GaSiS3 (No. 162) by ML-r2SCAN and r2SCAN+rVV10 -> ε_inf 6.80
ZrO5W (No. 2) by ML-HSE06 -> ε_inf 4.21
potassium disulfide (K2S2) (No. 189) by ML-HSE06 -> ε_inf 2.92
spinel nickel germanate by ML-r2SCAN -> clamped-ion permittivity ε_∞ computed with the r2SCAN functional 4.50